Approximate values from a learned model for real and hypothetical materials (not simulated directly)

With ML-r²SCAN+rVV10, we obtain for the (001) surface of Ga4SbAsP2 [P21] (from the bulk band edges) an ionisation energy of 5.0 eV. Calculations on S at the Sb position (S_Sb) in KSb (potassium antimonide) [P2₁/c] with ML-DD-RSH-CAM (remark: further charges may be stable) yield a transition level ε(1+/0) measured from the VBM of 0.7 eV. Calculations on TiSb in contact with diamond(001) with ML-r²SCAN yield an interface energy of 3.4 J m⁻². With ML-r²SCAN+rVV10, we obtain for GaInS3 [P21/m] (remark: without LO-TO splitting) a highest phonon wavenumber at q = 0 (without LO–TO splitting) of 397 1/cm. With ML-r²SCAN+rVV10, we obtain for the (0001) surface of GdInS2 [P63/mmc] an ionisation energy of 5.0 eV. Calculations on a (041) slab of intermetallic Ni₃Cu₅ [Cmmm] with ML-r²SCAN yield a work function Φ of 4.7 eV. Calculations on SrO₂C₂ [I4/mcm] with ML-r²SCAN yield an electronic dielectric permittivity ε_el (r2SCAN meta-GGA) of 3.3. With ML-r²SCAN, we obtain for La₂Zn₄AlSi₃ (lanthanum zinc aluminum silicide) [P4̄m2] a predicted energy gap of 0.0 eV. With ML-r²SCAN+rVV10, we obtain for a-Hf-La-Ta-O (cation ratio Hf:La:Ta = 75:18:7) (remark: a learned potential made the glass) an energy of formation of -3.7 eV atom⁻¹. Calculations on a-Si-W-Ti-Mg-O (cation ratio Si:W:Ti:Mg = 44:20:18:18) with ML-r²SCAN+rVV10 (remark: a learned potential made the glass) yield a density of 3.6 g/cm³. With ML-r²SCAN+rVV10, we obtain for a BaMg₂P₂(0001) (P3̄m1)/MgF₂(110) (P4₂/mnm) junction (remark: this method failed a lab check) a separation work of 0.6 J m⁻². With ML-r²SCAN+rVV10, we obtain for C₁₈H₁₅NS₄ [P1̄] a m_h* of 7 m_0. With ML-r²SCAN, we obtain for intermetallic Sr₂Pd₃AgAl₄ [P4̄m2] a shear modulus of 20 GPa. With ML-r²SCAN, we obtain for YNiZnRh2 [I-4m2] a bulk elastic modulus of 147 GPa. With ML-r²SCAN+U, we obtain for Sr₂YCrO₅ (strontium yttrium chromium oxide) [P4/nmm] a m_h* of 6 m_0. Calculations on a (001) slab of BaSr₃O₈ [Cmmm] with ML-r²SCAN+rVV10 yield a surface energy of 0.5 J m⁻².